orthorhombic Mn<sub>2</sub>Fe<sub>2</sub>SiRh<sub>5</sub>Au<sub>2</sub> (#62) by ML-DFT (r2SCAN) => cohesive energy (E<sub>coh</sub>) 4.91 eV/atom
Sr4CdY2Ga4O8(PO4)4 (C2/m) by ML-r2SCAN+rVV10 => cohesive energy (E<sub>coh</sub>) 5.75 eV/atom
orthorhombic Fe<sub>7</sub>Sc<sub>3</sub>Hf<sub>2</sub>Si<sub>2</sub> (#42) by ML-r2SCAN+rVV10 => cohesive energy (E<sub>coh</sub>) 5.33 eV/atom
tetragonal Ti<sub>2</sub>Cd<sub>2</sub>Ba<sub>4</sub>O<sub>11</sub> (#131) by ML-DFT (r2SCAN) => cohesive energy (E<sub>coh</sub>) 5.31 eV/atom
K3LiSb4 (P212121) by ML-r2SCAN+rVV10 => cohesive energy (E<sub>coh</sub>) 2.47 eV/atom
monoclinic AuSr<sub>2</sub>C (#11) by ML-DFT (r2SCAN) => cohesive energy (E<sub>coh</sub>) 4.08 eV/atom
tetragonal Rh<sub>6</sub>CrMo (#123) by ML-DFT (r2SCAN) => cohesive energy (E<sub>coh</sub>) 5.43 eV/atom
orthorhombic Ni<sub>5</sub>Hf<sub>4</sub> (#71) by ML-DFT (r2SCAN) => cohesive energy (E<sub>coh</sub>) 5.84 eV/atom
monoclinic Fe<sub>5</sub>GeN<sub>6</sub> (#5) by ML-DFT (r2SCAN) => cohesive energy (E<sub>coh</sub>) 4.81 eV/atom
monoclinic SnCd<sub>12</sub>Hg<sub>5</sub>Se<sub>6</sub>S<sub>12</sub> (#8) by ML-r2SCAN+rVV10 => cohesive energy (E<sub>coh</sub>) 2.66 eV/atom
tetragonal Ni<sub>3</sub>Co<sub>29</sub>In<sub>7</sub> (#83) by ML-DFT (r2SCAN) => cohesive energy (E<sub>coh</sub>) 4.20 eV/atom
triclinic Sn<sub>2</sub>Ag<sub>14</sub>Se<sub>9</sub> (#2) by ML-DFT (r2SCAN) => cohesive energy (E<sub>coh</sub>) 2.96 eV/atom
rhombohedral In<sub>11</sub>ScTe<sub>16</sub>S (#166) by ML-DFT (r2SCAN) => cohesive energy (E<sub>coh</sub>) 2.93 eV/atom
tetragonal AlAgSiS<sub>4</sub> (#82) by ML-DFT (r2SCAN) => cohesive energy (E<sub>coh</sub>) 4.10 eV/atom
YBi7TePt (P2/m) by ML-r2SCAN+rVV10 => cohesive energy (E<sub>coh</sub>) 3.36 eV/atom
cubic NGe (#198) by ML-DFT (r2SCAN) => cohesive energy (E<sub>coh</sub>) 4.28 eV/atom